Surrogate-model predictions for possibly hypothetical materials (not simulated directly):

ML-r2SCAN with HSE06's shift run on amorphous Zr36Ta27Hf26B11 oxide (remark: a learned potential made the glass; this method failed a lab check) finished: estimated Tauc-plot optical bandgap = 4.92 eV
ML-r2SCAN with HSE06's shift run on a-(Al2O3)0.408(SiO2)0.4(Y2O3)0.192 (remark: a learned potential made the glass; this method failed a lab check) finished: estimated Tauc-plot optical bandgap = 6.15 eV